Estimated by a model fitted to DFT

According to ML-predicted r2SCAN+rVV10, a film of Pmmn Cu₃Ge(001) on P6₃/mmc Ta₂GaC(0001) has an ideal work of separation of 4.1 J m⁻².
According to ML-predicted r2SCAN+rVV10, P21/c Pt5Se4(001) on P63/mmc TiSe(10-10) has an ideal work of separation of 0.7 J m⁻².
According to ML-predicted r2SCAN+rVV10, a film of Fm3̄m TaC(100) on P6̄m2 TaN(101̄0) has an ideal work of separation of 1.5 J m⁻².
At the ML-predicted r2SCAN+rVV10 level, a film of Fm3̄m ZrC(100) on P4/mmm TiAl(101) shows an ideal work of separation of 2.6 J m⁻².
At the ML-predicted r2SCAN+rVV10 level, a film of P6₃/mmc PtSn(101̄0) on F4̄3m InP(100) (remark: this method failed a lab check: work of separation) shows an ideal work of separation of 1.7 J m⁻².
According to ML-predicted r2SCAN+rVV10, a film of R3̄m Bi₃Se₄(0001) on P3̄m1 Ho₂O₂Se(011̄1) (remark: this method failed a lab check: work of separation) has an ideal work of separation of 0.3 J m⁻².
At the ML-predicted r2SCAN+rVV10 level, the interface between Cr(110) and C(111) (diamond structure) (remark: this method failed its lab check) shows an ideal work of separation of 2.8 J m⁻².
According to ML-predicted r2SCAN+rVV10, Pna21 BiInO3(100) on Fd-3m Si(100) has an ideal work of separation of 1.7 J m⁻².
According to ML-predicted r2SCAN+rVV10, a film of Fm3̄m Co₂FeSi(110) on P2₁/c SrNb₂O₆(010) (remark: this method failed a lab check: work of separation) has an ideal work of separation of 1.5 J m⁻².
At the ML-predicted r2SCAN+rVV10 level, a film of Cmcm Pd₃Te₂(010) on P6̄m2 ZrTe(101̄0) shows an ideal work of separation of 1.2 J m⁻².
According to ML-predicted r2SCAN+rVV10, a film of Pnma CoB(210) on F4̄3m AlAs(110) (remark: this method failed a lab check: work of separation) has an ideal work of separation of 1.8 J m⁻².
According to ML-predicted r2SCAN+rVV10, the interface between Mg(0001) and LaPO₄(010) (monazite structure) (remark: this method failed a lab check: a work of adhesion's change between two substrates) has an ideal work of separation of 0.5 J m⁻².
According to ML-predicted r2SCAN+rVV10, a film of P6₃22 Ni₃N(0001) on P4₂/mnm SnO₂(100) (remark: this method failed a lab check: work of separation) has an ideal work of separation of 2.1 J m⁻².
According to ML-predicted r2SCAN+rVV10, a film of Cmcm ZrSi₂(001) on I222 Ag₂BaSnSe₄(001) (remark: this method failed a lab check: work of separation) has an ideal work of separation of 1.1 J m⁻².
According to ML-predicted r2SCAN+rVV10, a film of P6₃/mmc PtSn(101̄0) on R3̄m NaHoS₂(101̄4) (remark: this method failed a lab check: work of separation) has an ideal work of separation of 0.8 J m⁻².
At the ML-predicted r2SCAN+rVV10 level, a film of Pm3̄m HfRu(110) on I4̄2d AgInTe₂(001) (remark: this method failed a lab check: work of separation) shows an ideal work of separation of 2.1 J m⁻².
According to ML-predicted r2SCAN+rVV10, the interface between Co(0001) and ZrN(001) (rock salt structure) (remark: this method has passed no lab check, and failed one on pairs that react) has an ideal work of separation of 2.9 J m⁻².
At the ML-predicted r2SCAN+rVV10 level, a film of R3̄m PtCoO₂(0001) on Fm3̄m Pt(100) shows an ideal work of separation of 5.2 J m⁻².
According to ML-predicted r2SCAN+rVV10, a film of Fm3̄m PbSe(100) on F4̄3m InP(100) has an ideal work of separation of 0.8 J m⁻².
According to ML-predicted r2SCAN+rVV10, a film of P4₂/mnm SnO₂(100) on Pn3̄m SiC₂N₄(110) has an ideal work of separation of 0.4 J m⁻².
According to ML-predicted r2SCAN+rVV10, a film of I4/mmm MoSi₂(101) on Cmcm Pd₃S(001) has an ideal work of separation of 3.1 J m⁻².
According to ML-predicted r2SCAN+rVV10, Cmcm Ta3N5(001) on R-3m RbTmO2(10-14) has an ideal work of separation of 1.3 J m⁻².
According to ML-predicted r2SCAN+rVV10, a film of Pm3̄m MgAg(110) on I4₁/amd HfSiO₄(110) (remark: this method failed a lab check: work of separation) has an ideal work of separation of 0.8 J m⁻².
At the ML-predicted r2SCAN+rVV10 level, a film of Cmcm YGe(010) on Pm3̄m Ba₃SnO(111) shows an ideal work of separation of 1.4 J m⁻².
At the ML-predicted r2SCAN+rVV10 level, a film of Pm3̄m YbIn(110) on Fm3̄m ZrO₂(110) (remark: this method failed a lab check: work of separation) shows an ideal work of separation of 2.4 J m⁻².
At the ML-predicted r2SCAN+rVV10 level, a film of P2₁/c Pb₂O₃(100) on Pnma PrScO₃(100) shows an ideal work of separation of 1.5 J m⁻².
At the ML-predicted r2SCAN+rVV10 level, a film of C2/c Li₃TaO₄(001) on I4/m Ba₂CaWO₆(110) shows an ideal work of separation of 1.9 J m⁻².
At the ML-predicted r2SCAN+rVV10 level, a film of P6₃/mmc Ti₂GaN(0001) on I4/mcm Zr₂Ni(110) shows an ideal work of separation of 4 J m⁻².
According to ML-predicted r2SCAN+rVV10, a film of P3̄1m CaSb₂O₆(101̄1) on I4/m Ga₂Te₅(100) has an ideal work of separation of 0.4 J m⁻².
According to ML-predicted r2SCAN+rVV10, a film of C2/m Hf₂Te(001) on Fm3̄m YH₂(111) has an ideal work of separation of 1.2 J m⁻².
According to ML-predicted r2SCAN+rVV10, P4/mbm Ta3B2(110) on C2/m CuAl(11-2) has an ideal work of separation of 4.1 J m⁻².
At the ML-predicted r2SCAN+rVV10 level, a film of I4/mmm Gd₂BiO₂(001) on Fm3̄m Cu(100) shows an ideal work of separation of 2.2 J m⁻².